Li1 Pr1 Sn2 in Cmcm, orthorhombic / ML-r2SCAN meta-GGA / intraband plasma frequency 2.9 eV